# Approximate values from a learned model for materials that may not exist

With ML-r2SCAN with HSE06 band edges, we obtain for a sulfur interstitial in cadmium sulfide (space group No. 225) (remark: further charges may be stable) a (+/0) defect level above the top of the valence band of 0.66 eV. Calculations on a chlorine atom occupying an oxygen lattice site in Ge15OsO32 (space group No. 5) with ML-hybrid DFT (HSE06) (remark: further charges may be stable) yield a (+/0) defect level above the top of the valence band of 2.12 eV. Calculations on a titanium atom occupying an yttrium lattice site in Y2MoO6 (space group No. 136) with ML-DD-RSH-CAM (remark: further charges may be stable) yield a (+/0) defect level above the top of the valence band of 3.07 eV. Calculations on As vacancy in La4As2S9 (space group Pbcn) with ML-DD-RSH-CAM (remark: further charges may be stable) yield a (+/0) defect level above the top of the valence band of 1.17 eV. With ML-hybrid DFT (HSE06), we obtain for a nitrogen atom occupying a sulfur lattice site in RbDyS2 (space group No. 166) (remark: further charges may be stable; 4f levels left out) a (+/0) defect level above the top of the valence band of 0.75 eV. With ML-r2SCAN+rVV10 with HSE06 band edges, we obtain for F vacancy in KRe3Se4F2 (space group P-1) (remark: further charges may be stable) a (+/0) defect level above the top of the valence band of 1.12 eV. Calculations on a calcium atom occupying a lithium lattice site in alpha-lithium oxide with ML-DD-RSH-CAM (remark: further charges may be stable) yield a (+/0) defect level above the top of the valence band of 7.97 eV. With ML-DD-RSH-CAM, we obtain for interstitial Li in SrGa2P2 (space group P2/m) (remark: further charges may be stable) a (+/0) defect level above the top of the valence band of 1.16 eV. Calculations on W on Ta's site in GaTaO4 (space group P2/c) with ML-DD-RSH-CAM (remark: further charges may be stable) yield a (+/0) defect level above the top of the valence band of 4.24 eV. With ML-r2SCAN+rVV10 with HSE06 band edges, we obtain for a rubidium-on-sodium antisite in RbNaTe (space group No. 44) (remark: further charges may be stable) a (+/0) defect level above the top of the valence band of 0.21 eV. Calculations on a selenium-on-zinc antisite in CdZnSe2 (space group No. 8) with ML-r2SCAN+rVV10 with HSE06 band edges (remark: further charges may be stable) yield a (+/0) defect level above the top of the valence band of 0.46 eV. With ML-hybrid DFT (HSE06), we obtain for a scandium atom occupying a magnesium lattice site in Mg6GeO8 (space group No. 225) (remark: further charges may be stable) a (+/0) defect level above the top of the valence band of 5.68 eV. With ML-r2SCAN+rVV10 with HSE06 band edges, we obtain for Zn on Al's site in K3Al2As3 (space group P21/m) (remark: further charges may be stable) a (+/0) defect level above the top of the valence band of 0.18 eV. With ML-hybrid DFT (HSE06), we obtain for a chlorine atom occupying an oxygen lattice site in strontium nitrate (space group No. 205) (remark: further charges may be stable) a (+/0) defect level above the top of the valence band of 2.33 eV. With ML-hybrid DFT (HSE06), we obtain for Fe on Li's site in LiBaAs (space group P-6m2) (remark: further charges may be stable) a (+/0) defect level above the top of the valence band of 0.90 eV. With ML-DD-RSH-CAM, we obtain for a fluorine atom occupying a selenium lattice site in Ge4Se9 (space group No. 29) (remark: further charges may be stable) a (+/0) defect level above the top of the valence band of 1.45 eV. Calculations on a rubidium interstitial in rubidium cadmium chloride (space group No. 62) with ML-hybrid DFT (HSE06) (remark: further charges may be stable) yield a (+/0) defect level above the top of the valence band of 4.15 eV. Calculations on O vacancy in PtTi9O20 (space group I-4) with ML-hybrid DFT (HSE06) (remark: further charges may be stable) yield a (+/0) defect level above the top of the valence band of 2.42 eV. Calculations on an iodine interstitial in Na2GaIO6 (space group No. 146) with ML-hybrid DFT (HSE06) (remark: further charges may be stable) yield a (+/0) defect level above the top of the valence band of 3.00 eV. With ML-DD-RSH-CAM, we obtain for a silicon-on-zinc antisite in Sr2Zn4Si3Se8S4 (space group No. 4) (remark: further charges may be stable) a (+/0) defect level above the top of the valence band of 2.00 eV. Calculations on a bromine atom occupying an oxygen lattice site in La3SbO3 (space group No. 12) with ML-hybrid DFT (HSE06) (remark: further charges may be stable) yield a (+/0) defect level above the top of the valence band of 0.53 eV. With ML-r2SCAN with HSE06 band edges, we obtain for an oxygen interstitial in AlAs3O9 (space group No. 15) (remark: further charges may be stable) a (+/0) defect level above the top of the valence band of 1.91 eV. With ML-DD-RSH-CAM, we obtain for an oxygen vacancy defect in Cd2HfO4 (space group No. 12) (remark: further charges may be stable) a (+/0) defect level above the top of the valence band of 3.44 eV. With ML-DD-RSH-CAM, we obtain for a carbon vacancy defect in LiMg2C3H (space group No. 127) (remark: further charges may be stable) a (+/0) defect level above the top of the valence band of 1.52 eV. Calculations on an yttrium-on-iron antisite in Li2Y2FeS5 (space group No. 156) with ML-hybrid DFT (HSE06) (remark: further charges may be stable) yield a (+/0) defect level above the top of the valence band of 1.63 eV. Calculations on an oxygen interstitial in Sr3Ge2O7 (space group No. 36) with ML-hybrid DFT (HSE06) (remark: further charges may be stable) yield a (+/0) defect level above the top of the valence band of 0.78 eV. With ML-r2SCAN+rVV10 with HSE06 band edges, we obtain for a tellurium-on-zinc antisite in CaZnTe2 (space group No. 8) (remark: further charges may be stable) a (+/0) defect level above the top of the valence band of 0.52 eV. With ML-hybrid DFT (HSE06), we obtain for a vanadium atom occupying a germanium lattice site in AGGS (space group No. 82) (remark: further charges may be stable) a (+/0) defect level above the top of the valence band of 0.45 eV. With ML-r2SCAN with HSE06 band edges, we obtain for La on Ca's site in Ca5Si2N6 (space group C2/m) (remark: further charges may be stable) a (+/0) defect level above the top of the valence band of 3.24 eV. With ML-r2SCAN+rVV10 with HSE06 band edges, we obtain for a zirconium atom occupying an erbium lattice site in CsErCdSe3 (space group No. 63) (remark: further charges may be stable; 4f levels left out) a (+/0) defect level above the top of the valence band of 1.95 eV. With ML-r2SCAN+rVV10 with HSE06 band edges, we obtain for an aluminum atom occupying a tin lattice site in Ba2SnTe2Se2 (space group No. 11) (remark: further charges may be stable) a (+/0) defect level above the top of the valence band of 0.17 eV. With ML-r2SCAN with HSE06 band edges, we obtain for a vanadium interstitial in InVO2(SeO3)2 (space group No. 14) (remark: further charges may be stable) a (+/0) defect level above the top of the valence band of 2.57 eV.